Surrogate-model predictions

ML-hybrid DFT (HSE06) predicts that diffusion of C-site Bi via C vacancies in diamond-cubic C (space group Fd-3m) (2- charge state) has a migration barrier of 9.89 eV.

ML-estimated DFT (r2SCAN) gives Pt migration by the interstitial mechanism in ZnS (space group F-43m) (zinc-blende, charge +1) a migration barrier of 0.47 eV.

surrogate hybrid DFT (HSE06) predicts that I migration by the vacancy mechanism in Y2O3 (space group Ia-3) (bixbyite, on O's site, paired with a vacancy of O, charge +3) has a migration barrier of 2.25 eV.

ML-DFT (r2SCAN) predicts that diffusion of As-site O via As vacancies in GaAs (2- charge state) has a migration barrier of 2.68 eV.

ML-predicted hybrid DFT (HSE06) predicts that diffusion of La-site As via La vacancies in hexagonal La2O3 (space group P-3m1) (1- charge state) has a migration barrier of 2.12 eV.

surrogate DFT (r2SCAN) predicts that diffusion of interstitial B in monoclinic ZrO2 (space group P21/c) (1- charge state) has a migration barrier of 1.68 eV.

surrogate DFT (r2SCAN) gives diffusion of interstitial Ta in orthorhombic Si2N2O (space group Cmc21) (neutral charge state) a migration barrier of 0.94 eV.

ML-estimated DFT (r2SCAN) gives P migration by the vacancy mechanism in TiN (space group Fm-3m) (rock-salt, on Ti's site, paired with a vacancy of Ti) a migration barrier of 3.68 eV.

ML-DFT (r2SCAN) gives diffusion of interstitial In in ZnSe (1+ charge state) a migration barrier of 0.92 eV.

surrogate DFT (r2SCAN) gives diffusion of Ga-site Lu via Ga vacancies in GaSb (1- charge state) a migration barrier of 1.98 eV.

estimated hybrid DFT (HSE06) gives Y migration by the vacancy mechanism in GaP (space group F-43m) (zinc-blende, on Ga's site, paired with a vacancy of Ga, charge -3) a migration barrier of 2.34 eV.

surrogate DFT (r2SCAN) predicts that Mn migration by the interstitial mechanism in TiO2 (space group P42/mnm) (rutile, charge +2) has a migration barrier of 1.08 eV.